A fitted model's guesses for real and hypothetical materials (not first-principles results):

compound  symmetry  system  method  remark  result
rhombohedral InGaZnO4(11-20)/cubic BaSnO3(100) junction  -  -  ML-r²SCAN+rVV10 with HSE06 band edges  -  valence offset (film less substrate) 0.22 eV
ZnGa2SiN4  I-42m  V_N center  ML-DD-RSH-CAM  further charges may be stable  transition level above valence band (+1/0) 3.75 eV
Sc  P63/mmc  isolated Ge solute atom  ML-DFT (r2SCAN)  -  heat of solution from its element -1.61 eV
LiBe2ScTe4  I-4  -  ML-r²SCAN+rVV10  -  shear modulus 13.5 GPa